Estimated by a model fitted to DFT

The nearest-neighbour pair of one Zr atom in place of a host Hf atom and substitutional Fe on the Hf site in monoclinic HfO2 was studied in surrogate HSE06, where its complex binding energy for total charge +1 equals 0 eV.